# Surrogate-model predictions

We ran ML-HSE06 on InAuCl2F4 [P-1, no. 2] and found that its predicted bandgap energy is 3.04 eV.

When NH4Ge3O8B [P-1, no. 2] is calculated with ML-r2SCAN, the predicted bandgap energy is 4.25 eV.

When Ca2SrBa9 [Amm2, no. 38] is calculated with ML-r2SCAN, the predicted bandgap energy is 0.00 eV.

When TiHf2Se6 [R3m, no. 160] is calculated with ML-r2SCAN+rVV10, the electron band mass is 0.83 m0.